* Fe0.74B0.16Sc0.1 glass: ML-DFT (r2SCAN) (remark: a learned potential made the glass) mass density ρ_m 6.67 g/cc
* amorphous Hf47Ba28La25 oxide: ML-r2SCAN+rVV10 (remark: a learned potential made the glass) mass density ρ_m 7.15 g/cc
* Ta0.65B0.35O2.15 glass: ML-r2SCAN+rVV10 (remark: a learned potential made the glass) mass density ρ_m 6.00 g/cc
* amorphous Mo47P37Sr16: ML-DFT (r2SCAN) (remark: a learned potential made the glass) mass density ρ_m 6.03 g/cc